# ML estimates for real and hypothetical materials

β-Ga2O3/β-In0.5Al0.5GaO3 heterostructure, strained to β-In0.25Ga1.75O3 (010) by an ML model of a dielectric-dependent hybrid + spin-orbit coupling (remark: this method failed a lab check) → valence band offset of β-Ga2O3 with respect to β-Al0.5In0.5GaO3 -0.16 eV
β-Al1.25In0.25Ga0.5O3/β-Ga1.25Al0.75O3 heterostructure, strained to β-Al1.5In0.25Ga0.25O3 (010) by an ML model of a dielectric-dependent hybrid + spin-orbit coupling (remark: this method failed a lab check) → valence band offset of β-Al1.25In0.25Ga0.5O3 with respect to β-Al0.75Ga1.25O3 -0.16 eV
PbTiO3/CaZrO3 heterostructure, strained to CaHf0.25Ti0.75O3 (001) by an ML model of a dielectric-dependent hybrid + spin-orbit coupling (remark: this method failed a lab check) → valence band offset of PbTiO3 with respect to CaZrO3 1.58 eV
Sr0.5Ca0.5SnO3/KTaO3 on Ca0.5Pb0.5HfO3(001) by an ML model of a dielectric-dependent hybrid + spin-orbit coupling (remark: this method failed a lab check) → valence band offset of Sr0.5Ca0.5SnO3 with respect to KTaO3 -0.58 eV
Ba0.5Pb0.5Sn0.5Ti0.5O3/SrTi0.75Zr0.25O3 heterostructure, strained to SrTiO3 (001) by an ML model of a dielectric-dependent hybrid + spin-orbit coupling (remark: this method failed a lab check) → valence band offset of Ba0.5Pb0.5Sn0.5Ti0.5O3 with respect to SrZr0.25Ti0.75O3 0.51 eV
β-Ga1.5In0.5O3/β-Al0.25In0.5Ga1.25O3 heterostructure, strained to β-Ga2O3 (−201) by an ML model of a dielectric-dependent hybrid + spin-orbit coupling (remark: this method failed a lab check) → valence band offset of β-In0.5Ga1.5O3 with respect to β-Al0.25In0.5Ga1.25O3 -0.05 eV
Ba0.5Sr0.5Ti0.5Ge0.5O3/LaLuO3 heterostructure, strained to PbSnO3 (001) by an ML model of a dielectric-dependent hybrid + spin-orbit coupling (remark: this method failed a lab check) → valence band offset of Ba0.5Sr0.5Ti0.5Ge0.5O3 with respect to LaLuO3 -0.22 eV
CaSnO3/SrTi0.25Hf0.75O3 heterostructure, strained to YInO3 (001) by an ML model of a dielectric-dependent hybrid + spin-orbit coupling (remark: this method failed a lab check) → valence band offset of CaSnO3 with respect to SrHf0.75Ti0.25O3 -0.46 eV
β-Al1.5Lu0.25Sc0.25O3/β-Al0.25In0.25Ga1.5O3 on β-Al0.75Ga1.25O3(010) by an ML model of a dielectric-dependent hybrid + spin-orbit coupling (remark: this method failed a lab check) → valence band offset of β-Al1.5Lu0.25Sc0.25O3 with respect to β-Al0.25In0.25Ga1.5O3 -0.03 eV
YScO3/Sr0.5Pb0.5SnO3 on LaLuO3(001) by an ML model of a dielectric-dependent hybrid + spin-orbit coupling (remark: this method failed a lab check) → valence band offset of YScO3 with respect to Sr0.5Pb0.5SnO3 -0.21 eV
Sr0.5Pb0.5ZrO3/SrTiO3 on LaYO3(001) by an ML model of a dielectric-dependent hybrid + spin-orbit coupling (remark: this method failed a lab check) → valence band offset of Sr0.5Pb0.5ZrO3 with respect to SrTiO3 0.20 eV
β-Al0.5In0.25Ga1.25O3/β-Ga0.75Al1.25O3 heterostructure, strained to β-Al0.75In0.5Ga0.75O3 (010) by an ML model of a dielectric-dependent hybrid + spin-orbit coupling (remark: this method failed a lab check) → valence band offset of β-Al0.5In0.25Ga1.25O3 with respect to β-Al1.25Ga0.75O3 0.16 eV
β-Ga1.25Al0.75O3/β-Al0.75In0.5Ga0.75O3 heterostructure, strained to β-Ga2O3 (001) by an ML model of a dielectric-dependent hybrid + spin-orbit coupling (remark: this method failed a lab check) → valence band offset of β-Al0.75Ga1.25O3 with respect to β-Al0.75In0.5Ga0.75O3 -0.18 eV
β-Ga1.75In0.25O3/β-AlGa0.75In0.25O3 heterostructure, strained to β-Al0.75In0.25GaO3 (001) by an ML model of a dielectric-dependent hybrid + spin-orbit coupling (remark: this method failed a lab check) → valence band offset of β-In0.25Ga1.75O3 with respect to β-AlIn0.25Ga0.75O3 0.15 eV
BaTiO3/LaSc0.75Al0.25O3 heterostructure, strained to PbZr0.75Ti0.25O3 (001) by an ML model of a dielectric-dependent hybrid + spin-orbit coupling (remark: this method failed a lab check) → valence band offset of BaTiO3 with respect to LaAl0.25Sc0.75O3 0.34 eV
PbSnO3/AgTaO3 heterostructure, strained to PbTiO3 (001) by an ML model of a dielectric-dependent hybrid + spin-orbit coupling (remark: this method failed a lab check) → valence band offset of PbSnO3 with respect to AgTaO3 -0.05 eV
KSb0.5Ta0.5O3/Sr0.5Ca0.5Sn0.25Ti0.75O3 heterostructure, strained to SrTiO3 (001) by an ML model of a dielectric-dependent hybrid + spin-orbit coupling (remark: this method failed a lab check) → valence band offset of KTa0.5Sb0.5O3 with respect to Sr0.5Ca0.5Sn0.25Ti0.75O3 -0.61 eV
β-Al0.5Ga1.5O3/β-Al1.25Ga0.75O3 on β-Ga2O3(−201) by an ML model of a dielectric-dependent hybrid + spin-orbit coupling (remark: this method failed a lab check) → valence band offset of β-Al0.5Ga1.5O3 with respect to β-Al1.25Ga0.75O3 0.25 eV
β-Ga0.75Al1.25O3/β-Ga0.5Al1.5O3 heterostructure, strained to β-Al1.25In0.25Ga0.5O3 (001) by an ML model of a dielectric-dependent hybrid + spin-orbit coupling (remark: this method failed a lab check) → valence band offset of β-Al1.25Ga0.75O3 with respect to β-Al1.5Ga0.5O3 0.09 eV
β-AlGaO3/β-Ga1.75In0.25O3 heterostructure, strained to β-Al0.5In0.25Ga1.25O3 (010) by an ML model of a dielectric-dependent hybrid + spin-orbit coupling (remark: this method failed a lab check) → valence band offset of β-AlGaO3 with respect to β-In0.25Ga1.75O3 0.03 eV
BaTi0.5Ge0.5O3/CaZrO3 on KTaO3(001) by an ML model of a dielectric-dependent hybrid + spin-orbit coupling (remark: this method failed a lab check) → valence band offset of BaTi0.5Ge0.5O3 with respect to CaZrO3 0.54 eV
BiGaO3/SrTiO3 heterostructure, strained to PbTiO3 (001) by an ML model of a dielectric-dependent hybrid + spin-orbit coupling (remark: this method failed a lab check) → valence band offset of BiGaO3 with respect to SrTiO3 0.60 eV
β-Ga1.25Al0.75O3/β-Al1.25In0.5Ga0.25O3 heterostructure, strained to β-Al1.25Ga0.75O3 (010) by an ML model of a dielectric-dependent hybrid + spin-orbit coupling (remark: this method failed a lab check) → valence band offset of β-Al0.75Ga1.25O3 with respect to β-Al1.25In0.5Ga0.25O3 0.10 eV
β-Al0.25Ga1.75O3/β-Ga2O3 on β-Al0.75In0.5Ga0.75O3(−201) by an ML model of a dielectric-dependent hybrid + spin-orbit coupling (remark: this method failed a lab check) → valence band offset of β-Al0.25Ga1.75O3 with respect to β-Ga2O3 0.00 eV